Compound; Method; Remark; Electron barrier [eV]
monolayer InSe on a RuO2(110) electrode; ML-r2SCAN+rVV10 with HSE06 band edges; this method failed a lab check; 1.1